| crystal | functional | band gap E_g including spin-orbit coupling (r2SCAN) [eV] |
|---|---|---|
| beta-BaP2O6 | ML-r²SCAN+SOC | 6.36 |